In place of calculations or measurements, all entries below give a machine-learned model's estimate of what the named method would yield. Some random noise has been added.

Surrogate r2SCAN puts the interface segregation energy (lowest-energy interface site minus semiconductor bulk site) for antimony at a site normally held by Ge in the interfacial region of VSi2/Ge(110) (remark: an idealized interface) at -1.3 eV.
For the bulk-to-interface segregation energy for an extra vanadium atom between lattice sites at the Si(110) face beneath a layer of EuSi2 (remark: an idealized interface), the surrogate r2SCAN value is -2.1 eV.
For the dopant segregation energy for interstitial boron at the interface that Si(111) forms with Y (remark: an idealized interface), the surrogate r2SCAN value is -4.58 eV.
Note on selenium occupying one Si site placed at the V3Pd-on-Si(110) interface (remark: an idealized interface): interface segregation energy (lowest-energy interface site minus semiconductor bulk site) with surrogate r2SCAN is -2.3 eV.
With surrogate r2SCAN, the bulk-to-interface transfer energy (dopant energy at the best interface site minus that in the semiconductor) for ReSi (relaxed from COD 4124670) on Si(111) with bismuth substituting for Si at the interface (remark: an idealized interface) is about -0.8 eV.
Based on surrogate r2SCAN, the dopant segregation energy (best interface site relative to the semiconductor interior, negative if the interface is preferred) for a single bismuth atom replacing Si at the buried interface of Os (hcp)-covered Si(110) (remark: an idealized interface) is estimated at -0.62 eV.
Property: segregation energy (dopant energy at the best interface site minus that inside the semiconductor); system: an extra iron atom between lattice sites placed at the Au-on-SiGe(100) interface (remark: an idealized interface); surrogate r2SCAN value: about -0.8 eV.
The surrogate r2SCAN functional places the segregation energy (final minus initial energy as the dopant leaves the semiconductor interior for the best interface site) for the SrGe (relaxed from COD 2311053)/Si(110) heterointerface hosting one boron atom in an interstitial position (remark: an idealized interface) at -3.37 eV.
The short answer is that the surrogate r2SCAN segregation energy (energy change on moving the dopant from inside the semiconductor to its most stable interface site) for the Cr_i defect in the interfacial region of a-Al0.6Si0.4O1.7/Si(100) (remark: an idealized interface; a learned potential made the glass) is about 0.1 eV.
Modelling arsenic occupying one Si site at the boundary between Si(110) and a film of Ti2Pd (remark: an idealized interface) with surrogate r2SCAN, one finds that the energy of segregation (dopant at the optimal interface site minus dopant in the semiconductor) is -1.4 eV.
Estimated segregation energy (energy change on moving the dopant from inside the semiconductor to its most stable interface site) for an interface between Mo2C and SiGe(100) containing the titanium interstitial (remark: an idealized interface) (surrogate r2SCAN): about -3.11 eV.
